To the reader: each result here is what a machine-learned model estimates the named functional would give, not a calculation or measurement. Some random noise has been added.

Checked the surrogate r2SCAN relaxed work of separation (cost per unit area of detaching the film, with the impurity on the more favourable face) for the Ag(001)/Ti2N(101) (anti-rutile structure) interface after the addition of 4.7 B atoms per square nanometre (remark: not checked against measurements) and got 2.19 J/m2.
For one Cl atom in an interstitial position in the interfacial region of amorphous HfO2/Si3Ge(001) (remark: an idealized interface; a learned potential made the glass), surrogate r2SCAN gives the dopant segregation energy (best interface site relative to the semiconductor interior, negative if the interface is preferred) as -4.56 eV.
Surrogate r2SCAN dopant segregation energy for the Sc_i defect at the plane of contact between amorphous La0.9Ga0.1O1.5 and SiGe(001) (remark: an idealized interface; a learned potential made the glass): -5.1 eV.
Note that the surrogate r2SCAN best-site segregation energy (interface minus semiconductor interior) for the amorphous SiO1.22N0.52/Si(001) heterointerface hosting an interstitial Ta atom (remark: an idealized interface; a learned potential made the glass) is about -0.33 eV.
With the surrogate HSE06 functional, the defect-defect binding energy for an interstitial Fe atom paired with the Na-on-B substitution at nearest-neighbour distance in bulk hexagonal BN (remark: all defects neutral) works out to about 7.1 eV.
Modelling the 1NN complex of substitutional Ga with Cr on the C sublattice in diamond with surrogate HSE06, one finds that the association energy (energy released on pairing, with all species neutral) is about 0.72 eV.
Question: For a vacancy decorated with two B and one Al on adjacent substitutional sites in Si, what is the total neutral-cluster binding energy in surrogate HSE06? Answer: about 2.4 eV.
In the surrogate HSE06 description of the nearest-neighbour configuration of the S interstitial and a single Bi atom replacing Cu in cuprite Cu2O, the binding energy (neutral pair relative to its separate neutral parts, positive if bound) is 2.2 eV.
Density functional theory with surrogate HSE06 puts the defect-defect binding energy for the first-neighbour pair formed by Si substituting for W and Sr on the W sublattice in monolayer WSe2 (remark: all defects neutral) at 1.2 eV.
Here the binding energy (separated minus paired, all defects neutral) for a defect pair in bixbyite Y2O3 with interstitial Pd next to W occupying one Y site is given by surrogate HSE06 as 1.6 eV.
This section concerns the W_i defect in the interfacial region of NiGe/Ge(001) (remark: an idealized interface), whose minimum segregation energy (interface minus semiconductor interior, at the most favourable site) in surrogate r2SCAN is -2.6 eV.
